Machine-learning estimates

Crystal	Space group	System	Theory	Remark	Result
niobium iron antimonide half-Heusler	-	Sn incorporated on the Sb sublattice (SnSb), in the growth that favours it most	ML-r²SCAN with HSE06 band edges	further charges may be stable	defect formation energy E^f for a mid-gap Fermi level 0.4 eV
ZrMnAs	P-62m	(10-10) surface	ML-r2SCAN	-	work function Φ 3.7 eV
RaGa2GeSe6	Imma	-	ML-r²SCAN and r²SCAN+rVV10	-	ε(0) 12
Ba$_3$La$_9$Sm$_4$O$_8$	P$\bar{6}$m2, hexagonal	-	ML-r2SCAN	-	ρ(300 K) 109 μΩ cm